Rough figures, taken from calculations and perturbed at random

{"compound": "alpha-quartz SiO2", "space_group": "P3221", "system": "C-for-O substitution complexed with a Na interstitial defect", "method": "approximate DFT-HSE06", "remark": "C_O–Na_i(+2) may not be converged; C_O–Na_i(+1) is lower with its parts further apart", "(2+/+) thermodynamic transition level below the conduction band edge [eV]": 6.59}
{"compound": "hexagonal GeO2", "system": "Y-for-Ge substitution complexed with a H interstitial defect", "method": "approximate DFT-HSE06", "remark": "the host may rearrange around Y_Ge–H_i(+2)", "(2+/+) thermodynamic transition level below the conduction band edge [eV]": 4.96}
{"compound": "4H-SiC", "space_group": "P63mc", "system": "Be on Si's site", "method": "approximate DFT-HSE06", "(-/2-) thermodynamic transition level below the conduction band edge [eV]": 1.92}
{"compound": "zinc-blende CdTe", "system": "Ag-for-Cd substitution complexed with an As-for-Te substitution", "method": "approximate DFT-HSE06", "remark": "the host may rearrange around Ag_Cd–As_Te(0)", "(0/-) thermodynamic transition level below the conduction band edge [eV]": 0.86}
{"compound": "α-Al2O3", "space_group": "R-3c", "system": "Ca-for-Al substitution complexed with an Al vacancy defect", "method": "approximate DFT-HSE06", "remark": "Ca_Al–v_Al(+2) can rearrange into a lower defect; the host may rearrange around Ca_Al–v_Al(+2); Ca_Al–v_Al(+1) can rearrange into a lower defect; a lower state of Ca_Al–v_Al(+1) may be missing; Ca_Al–v_Al can rearrange into a lower defect", "(2+/+) thermodynamic transition level below the conduction band edge [eV]": 7.34}
{"compound": "monoclinic HfO2", "space_group": "P21/c", "system": "Sr-for-Hf substitution complexed with a Ta-for-Hf substitution", "method": "approximate DFT-HSE06", "(0/-) thermodynamic transition level below the conduction band edge [eV]": 4.94}
{"compound": "InGaZnO4", "space_group": "P2/m", "system": "N on O's site next to a vacancy of Zn, an ordered alloy", "method": "approximate DFT-HSE06", "remark": "N_O–v_Zn(+2) can rearrange into a lower defect; the host may rearrange around N_O–v_Zn(+2); the host may rearrange around N_O–v_Zn(+1); N_O–v_Zn can rearrange into a lower defect", "(2+/+) thermodynamic transition level below the conduction band edge [eV]": 0.94}
{"compound": "zircon (ZrSiO4)", "system": "oxygen–silicon divacancy", "method": "approximate DFT-HSE06", "remark": "v_O–v_Si can rearrange into a lower defect", "(2-/3-) thermodynamic transition level below the conduction band edge [eV]": 0.69}
{"compound": "diamond cubic Si", "space_group": "Fd-3m", "system": "Cl interstitial defect", "method": "approximate DFT-HSE06", "(+/0) thermodynamic transition level below the conduction band edge [eV]": -0.96}
{"compound": "wurtzite AlN", "space_group": "P63mc", "system": "Hf on Al's site next to Si on Al's site", "method": "approximate DFT-HSE06", "(0/-) thermodynamic transition level below the conduction band edge [eV]": 0.93}
{"compound": "monoclinic ZrO2", "space_group": "P21/c", "system": "interstitial F next to interstitial H", "method": "approximate DFT-HSE06", "remark": "F_i–H_i can rearrange into a lower defect", "(+/0) thermodynamic transition level below the conduction band edge [eV]": 3.94}
{"compound": "C-type Y2O3", "system": "Al-for-Y substitution complexed with a Ge-for-Y substitution", "method": "approximate DFT-HSE06", "remark": "some electrons of Al_Y–Ge_Y(-3) may be the host's own; some electrons of Al_Y–Ge_Y(-5) may be the host's own; Al_Y–Ge_Y(-5) may not be converged", "(3-/5-) thermodynamic transition level below the conduction band edge [eV]": 0.45}
{"compound": "rutile SnO2", "space_group": "P42/mnm", "system": "F-for-O substitution complexed with a N-for-O substitution", "method": "approximate DFT-HSE06", "remark": "F_O–N_O(+6) can rearrange into a lower defect; F_O–N_O(+6) may not be converged; F_O–N_O(+5) may not be converged; the host may rearrange around F_O–N_O(+5); the host may rearrange around F_O–N_O(+6)", "(6+/5+) thermodynamic transition level below the conduction band edge [eV]": 2.86}
{"compound": "2H-WSe2", "system": "P-for-Se substitution complexed with a W vacancy defect", "method": "approximate DFT-HSE06", "remark": "P_Se–v_W can rearrange into a lower defect", "(-/2-) thermodynamic transition level below the conduction band edge [eV]": 0.58}
{"compound": "β-Si3N4", "space_group": "P63/m", "system": "Mg-for-Si substitution complexed with a Mg-for-Si substitution", "method": "approximate DFT-HSE06", "(2-/3-) thermodynamic transition level below the conduction band edge [eV]": 3.27}
{"compound": "cuprite Cu2O", "system": "Cl-for-O substitution complexed with a Mg-for-Cu substitution", "method": "approximate DFT-HSE06", "remark": "Cl_O–Mg_Cu can rearrange into a lower defect", "(2+/+) thermodynamic transition level below the conduction band edge [eV]": 1.38}